| Compound | Symmetry | System | Method | Remark | Result |
|---|---|---|---|---|---|
| LaPd5Si | R-3 | - | ML-r2SCAN+rVV10 | - | shear modulus of elasticity 41.3 GPa |
| CaInScTe4 | P4/nbm | - | ML-r2SCAN+rVV10 | - | shear modulus of elasticity 18.1 GPa |
| tetragonal Lu2Mo3O12 (lutetium molybdate) | P-42_1m, tetragonal | vacancy-mediated Mo self-diffusion, ion charge: 2, path: the easiest | ML-HSE06 on a learned potential's paths | - | diffusion energy barrier 2.11 eV |
| ZrSi2(111)/Cu(001) interface | - | - | ML-r2SCAN+rVV10 | this method failed a lab check | interface separation energy 2.77 J/m² |
| monoclinic B1 Ca1 S4 Y1 | P2_1/m, monoclinic | - | ML-r2SCAN+rVV10 | - | mh 0.75 mₑ |
| Mn2Mo | C2/c | - | ML-DFT (r2SCAN) | - | bulk elastic modulus 121 GPa |
| Zr | P63/mmc | dilute Ru solute | ML-DFT (r2SCAN) | - | enthalpy of solution from the pure element 0.43 eV |
| tetragonal Al4 Cl2 Er1 | I4/mmm, tetragonal | - | ML-DFT (r2SCAN) | - | shear modulus of elasticity 20.9 GPa |
| orthorhombic Ge1 Tc3 | Pmmn, orthorhombic | - | ML-r2SCAN, quasi-harmonic to first order | - | αV/3 at room temperature (r2SCAN) 8.4 10⁻⁶/K |
| orthorhombic Fe1 Hf1 Mg6 | Pbca, orthorhombic | - | ML-DFT (r2SCAN) | - | enthalpy of formation 0.12 eV atom⁻¹ |
| junction between GaSb and InxAl1−xAs (x = 0.8125), (110) orientation, at the in-plane lattice constant of GaSb | - | - | ML-HSE06 + spin-orbit coupling | this method failed a lab check | valence-band edge of GaSb above that of In0.8125Al0.1875As 0.66 eV |
| triclinic Li2Mo2O7 (lithium dimolybdate) | P-1, triclinic | - | ML-DFT (r2SCAN) | - | electronic contribution to the dielectric constant from r2SCAN 3.55 |